Estimates for ideal, clean interfaces

With ML-predicted r²SCAN+rVV10, we obtain for the monoclinic Ta₂Se₃ (101̄)/cubic Mo₃Ga (110) interface a W_sep of 2.15 J m⁻². With ML-predicted r²SCAN+rVV10, we obtain for I-42d ZnGeAs2(100) on Pm-3m KMgH3(100) a W_sep of 0.9 J m⁻².